# ML estimates for materials that may not exist (not simulated directly)

We ran ML-r2SCAN on BaSc2CdTe5 in #19 and found that its isotopically pure average lattice thermal conductivity at room temperature (r2SCAN, BTE) is 0.7 W m-1 K-1.
When Ba2Sc10Ga2Ag2Se21 in #2 is calculated with ML-r2SCAN, the electron band mass is 1.1 mₑ.
We ran ML-HSE06+SOC on In0.625Ga0.375As0.6875P0.3125/Al0.4375Ga0.5625As0.4375Sb0.5625 on InP(001) (remark: this method failed a lab check) and found that its electron barrier from In0.625Ga0.375As0.6875P0.3125 into Al0.4375Ga0.5625As0.4375Sb0.5625 is 0.9 eV.
We ran ML-r2SCAN+rVV10 on ordered WSe0.8S1.2 in #160 (remark: without LO-TO splitting) and found that its maximum zone-center phonon frequency (no LO-TO splitting) is 442 cm-1.